# Machine-learning estimates for materials that may not exist (not first-principles results)

With ML-HSE06 with spin–orbit coupling, we obtain for Al0.875Ga0.125Sb/In0.3125Al0.6875Sb on Al0.375Ga0.625Sb(001) (remark: this method failed a lab check) a conduction band discontinuity ΔEc (positive if higher in In0.3125Al0.6875Sb) of 0.0 eV. Calculations on the interface of InxGa1−xAs (x = 0.875) with In0.625Al0.375As0.8125P0.1875, strained to GaSb (001) with ML-HSE06 with spin–orbit coupling (remark: this method failed a lab check) yield a conduction band discontinuity ΔEc (positive if higher in In0.625Al0.375As0.8125P0.1875) of 0.5 eV. Calculations on In0.125Ga0.875N/Mg0.375Zn0.625O on AlN(0001) with ML-HSE06 with spin–orbit coupling (remark: this method failed a lab check) yield a conduction band discontinuity ΔEc (positive if higher in Mg0.375Zn0.625O) of 0.5 eV. Calculations on the interface of In0.125Ga0.875As0.1875Sb0.8125 with Hg0.125Cd0.875S0.0625Se0.875Te0.0625, strained to GaSb (001) with ML-HSE06 with spin–orbit coupling (remark: this method failed a lab check) yield a conduction band discontinuity ΔEc (positive if higher in Hg0.125Cd0.875S0.0625Se0.875Te0.0625) of -0.4 eV. With ML-HSE06 with spin–orbit coupling, we obtain for the interface of AlxGa1−xAs (x = 0.75) with AlxGa1−xAs (x = 0.125), strained to GaAs0.8125Sb0.1875 (001) (remark: this method failed a lab check) a conduction band discontinuity ΔEc (positive if higher in Al0.125Ga0.875As) of -0.3 eV. Calculations on the interface of In0.4375Ga0.5625As0.3125P0.6875 with AlxGa1−xSb (x = 0.5625), strained to In0.25Ga0.75As (001) with ML-HSE06 with spin–orbit coupling (remark: this method failed a lab check) yield a conduction band discontinuity ΔEc (positive if higher in Al0.5625Ga0.4375Sb) of 0.3 eV. Calculations on Si0.5Ge0.5/Al0.5625Ga0.4375As0.6875P0.3125 on Ge(110) with ML-HSE06 with spin–orbit coupling (remark: this method failed a lab check) yield a conduction band discontinuity ΔEc (positive if higher in Al0.5625Ga0.4375As0.6875P0.3125) of 0.3 eV. Calculations on the interface of InxAl1−xAs (x = 0.25) with In0.1875Al0.0625Ga0.75Sb, strained to InP (001) with ML-HSE06 with spin–orbit coupling (remark: this method failed a lab check) yield a conduction band discontinuity ΔEc (positive if higher in In0.1875Al0.0625Ga0.75Sb) of 0.0 eV. With ML-HSE06 with spin–orbit coupling, we obtain for AlP0.0625Sb0.9375/In0.0625Al0.9375As on InAs(001) (remark: this method failed a lab check) a conduction band discontinuity ΔEc (positive if higher in In0.0625Al0.9375As) of -0.5 eV. Calculations on the interface of AlxGa1−xN (x = 0.3125) with InxAl1−xN (x = 0.125), strained to GaN (10−10) with ML-HSE06 with spin–orbit coupling (remark: this method failed a lab check) yield a conduction band discontinuity ΔEc (positive if higher in In0.125Al0.875N) of 0.2 eV. With ML-HSE06 with spin–orbit coupling, we obtain for the interface of InP with InxAl1−xAs (x = 0.0625), strained to GaSb (001) (remark: this method failed a lab check) a conduction band discontinuity ΔEc (positive if higher in In0.0625Al0.9375As) of 0.4 eV. With ML-HSE06 with spin–orbit coupling, we obtain for InAs0.375Sb0.625/Zn0.3125Cd0.6875S0.75Te0.25 on InP(001) (remark: this method failed a lab check) a conduction band discontinuity ΔEc (positive if higher in Zn0.3125Cd0.6875S0.75Te0.25) of 0.1 eV. Calculations on Zn0.75Mg0.25Se0.375Te0.625/AlP0.5625Sb0.4375 on GaAs(001) with ML-HSE06 with spin–orbit coupling (remark: this method failed a lab check) yield a conduction band discontinuity ΔEc (positive if higher in AlP0.5625Sb0.4375) of -0.4 eV. Calculations on the interface of GaAs1−xSbx (x = 0.8125) with GaSb, strained to InP (110) with ML-HSE06 with spin–orbit coupling (remark: this method failed a lab check) yield a conduction band discontinuity ΔEc (positive if higher in GaSb) of 0.0 eV. Calculations on the interface of CdxMg1−xTe (x = 0.625) with Hg0.5Mg0.5S0.25Te0.75, strained to CdTe (001) with ML-HSE06 with spin–orbit coupling (remark: this method failed a lab check) yield a conduction band discontinuity ΔEc (positive if higher in Hg0.5Mg0.5S0.25Te0.75) of -0.7 eV. Calculations on the interface of GaAs1−xSbx (x = 0.0625) with InxAl1−xSb (x = 0.4375), strained to In0.375Ga0.625Sb (001) with ML-HSE06 with spin–orbit coupling (remark: this method failed a lab check) yield a conduction band discontinuity ΔEc (positive if higher in In0.4375Al0.5625Sb) of 1.4 eV. Calculations on In0.75Ga0.25P/Al0.3125Ga0.6875As0.625Sb0.375 on In0.25Al0.75As(110) with ML-HSE06 with spin–orbit coupling (remark: this method failed a lab check) yield a conduction band discontinuity ΔEc (positive if higher in Al0.3125Ga0.6875As0.625Sb0.375) of 0.4 eV. With ML-HSE06 with spin–orbit coupling, we obtain for the interface of In0.375Ga0.625As0.8125Sb0.1875 with Hg0.125Zn0.1875Mg0.6875Se, strained to Zn0.25Cd0.75Se (001) (remark: this method failed a lab check) a conduction band discontinuity ΔEc (positive if higher in Hg0.125Zn0.1875Mg0.6875Se) of 0.6 eV. Calculations on the interface of InxAl1−xAs (x = 0.4375) with Hg0.1875Zn0.8125S0.6875Se0.125Te0.1875, strained to In0.25Al0.75As (001) with ML-HSE06 with spin–orbit coupling (remark: this method failed a lab check) yield a conduction band discontinuity ΔEc (positive if higher in Hg0.1875Zn0.8125S0.6875Se0.125Te0.1875) of -0.4 eV. With ML-HSE06 with spin–orbit coupling, we obtain for the interface of AlxGa1−xP (x = 0.75) with AlAs, strained to In0.1875Al0.8125P (001) (remark: this method failed a lab check) a conduction band discontinuity ΔEc (positive if higher in AlAs) of 0.1 eV. With ML-HSE06 with spin–orbit coupling, we obtain for the interface of AlSb with AlxGa1−xAs (x = 0.75), strained to GaAs (001) (remark: this method failed a lab check) a conduction band discontinuity ΔEc (positive if higher in Al0.75Ga0.25As) of 0.3 eV. With ML-HSE06 with spin–orbit coupling, we obtain for the interface of HgxCd1−xSe (x = 0.0625) with ZnxMg1−xSe (x = 0.125), strained to InP (001) (remark: this method failed a lab check) a conduction band discontinuity ΔEc (positive if higher in Zn0.125Mg0.875Se) of 1.3 eV. Calculations on the interface of In0.125Al0.8125Ga0.0625As0.1875P0.8125 with ZnxMg1−xS (x = 0.375), strained to GaAs0.8125Sb0.1875 (001) with ML-HSE06 with spin–orbit coupling (remark: this method failed a lab check) yield a conduction band discontinuity ΔEc (positive if higher in Zn0.375Mg0.625S) of 0.4 eV. With ML-HSE06 with spin–orbit coupling, we obtain for InAs/Cd0.4375Mg0.5625Se on GaSb(001) (remark: this method failed a lab check) a conduction band discontinuity ΔEc (positive if higher in Cd0.4375Mg0.5625Se) of 0.9 eV. Calculations on AlAs/Al0.375Ga0.625Sb on AlSb(001) with ML-HSE06 with spin–orbit coupling (remark: this method failed a lab check) yield a conduction band discontinuity ΔEc (positive if higher in Al0.375Ga0.625Sb) of 0.5 eV. With ML-HSE06 with spin–orbit coupling, we obtain for the interface of AlxGa1−xAs (x = 0.6875) with In0.25Ga0.75As0.125P0.875, strained to InP (001) (remark: this method failed a lab check) a conduction band discontinuity ΔEc (positive if higher in In0.25Ga0.75As0.125P0.875) of -0.2 eV. Calculations on the interface of InxGa1−xAs (x = 0.25) with In0.1875Al0.25Ga0.5625P, strained to In0.375Ga0.625As (001) with ML-HSE06 with spin–orbit coupling (remark: this method failed a lab check) yield a conduction band discontinuity ΔEc (positive if higher in In0.1875Al0.25Ga0.5625P) of 0.4 eV. With ML-HSE06 with spin–orbit coupling, we obtain for the interface of InxGa1−xAs (x = 0.9375) with Ge1−xSnx (x = 0.0625), strained to InP (001) (remark: this method failed a lab check) a conduction band discontinuity ΔEc (positive if higher in Ge0.9375Sn0.0625) of 0.2 eV. With ML-HSE06 with spin–orbit coupling, we obtain for Al0.25Ga0.75Sb/In0.125Al0.875As0.375Sb0.625 on InAs(001) (remark: this method failed a lab check) a conduction band discontinuity ΔEc (positive if higher in In0.125Al0.875As0.375Sb0.625) of 0.1 eV. Calculations on the interface of GaAs1−xPx (x = 0.3125) with GaP1−xSbx (x = 0.4375), strained to GaAs (001) with ML-HSE06 with spin–orbit coupling (remark: this method failed a lab check) yield a conduction band discontinuity ΔEc (positive if higher in GaP0.5625Sb0.4375) of 0.2 eV. With ML-HSE06 with spin–orbit coupling, we obtain for the interface of InxGa1−xP (x = 0.3125) with Si1−xGex (x = 0.03125), strained to Si (110) (remark: this method failed a lab check) a conduction band discontinuity ΔEc (positive if higher in Si0.96875Ge0.03125) of -0.3 eV. Calculations on the interface of Ge with CdS, strained to Si0.875Ge0.125 (001) with ML-HSE06 with spin–orbit coupling (remark: this method failed a lab check) yield a conduction band discontinuity ΔEc (positive if higher in CdS) of -0.6 eV.